Estimated by a model fitted to DFT

1. SiC in P63mc, interstitial Ca atom, q = +2, 4H: surrogate r2SCAN migration enthalpy 2.41 eV
2. zinc-blende ZnTe, H_i with charge +1: ML-HSE06 activation energy for migration 0.52 eV
3. In0.5Ga0.5As, with In and Ga in alternate (001) planes (the real alloy is mostly random), interstitially diffusing Si in the +4 charge state: ML-r2SCAN long-range migration barrier 1.42 eV
4. Si in Fd-3m, vacancy-mediated Cd diffusion, diamond-cubic, on Si's site, paired with a vacancy of Si, charge -4: surrogate r2SCAN diffusion barrier 2.21 eV
5. Ga2O3 in C2/m, cadmium hopping via vacancies, β-phase, on Ga's site, paired with a vacancy of Ga, charge -3: ML-r2SCAN hopping barrier for long-range diffusion 2.01 eV
6. GaSb in F-43m, F migration by the interstitial mechanism, zinc-blende, charge -1: surrogate r2SCAN rate-limiting migration barrier 0.97 eV
7. GaN in P63mc, vacancy-mediated Cl diffusion, wurtzite, on N's site, paired with a vacancy of N, charge +3: estimated r2SCAN migration barrier 3.93 eV
8. zinc-blende ZnSe, +3 state of Ga(Se) diffusing via V(Se): estimated HSE06 long-range migration barrier 1.69 eV